amorphous Pr0.6Be0.4O1.3 on GaN
functional: ML-r²SCAN with hybrid band edges
remark: a learned potential made the glass; this method failed a lab check; 4f levels left out
electron barrier: 1.72 eV

Ca0.8La0.2O1.1/single-layer MoSe2 gate stack
functional: ML-r²SCAN with hybrid band edges
remark: a learned potential made the glass; this method failed a lab check
electron barrier: 2.91 eV

Ga0.6Zr0.4O1.7/GaN gate stack
functional: ML-r²SCAN with hybrid band edges
remark: a learned potential made the glass; this method failed a lab check
electron barrier: 1.10 eV

La2Si2O7/InGaSb2 gate stack
functional: ML-r²SCAN with hybrid band edges
remark: a learned potential made the glass; this method failed a lab check
electron barrier: 3.65 eV

amorphous Dy0.9P0.1O1.6 on GaN
functional: ML-r²SCAN with hybrid band edges
remark: a learned potential made the glass; this method failed a lab check; 4f levels left out
electron barrier: 1.77 eV

amorphous Ga0.9La0.1O1.09N0.27 on 4H-SiC
functional: ML-r²SCAN with hybrid band edges
remark: a learned potential made the glass; this method failed a lab check
electron barrier: -0.90 eV

amorphous Ti0.8Al0.2O1.9 on SiGe3
functional: ML-r²SCAN with hybrid band edges
remark: a learned potential made the glass; this method failed a lab check
electron barrier: 0.86 eV

amorphous Si0.6Zr0.4O1.71N0.19 on GaN
functional: ML-r²SCAN with hybrid band edges
remark: a learned potential made the glass; this method failed a lab check
electron barrier: 2.56 eV

Ti0.9Al0.1O1.42P0.35/GaAs gate stack
functional: ML-r²SCAN with hybrid band edges
remark: a learned potential made the glass; this method failed a lab check
electron barrier: 0.87 eV

Sm2Si2O7/4H-SiC gate stack
functional: ML-r²SCAN with hybrid band edges
remark: a learned potential made the glass; this method failed a lab check; 4f levels left out
electron barrier: 1.56 eV

Si0.9Sn0.1O1.9/GaN gate stack
functional: ML-r²SCAN with hybrid band edges
remark: a learned potential made the glass; this method failed a lab check
electron barrier: 2.39 eV

amorphous La0.8Si0.2O1.6 on monolayer MoTe2
functional: ML-r²SCAN with hybrid band edges
remark: a learned potential made the glass; this method failed a lab check
electron barrier: 3.18 eV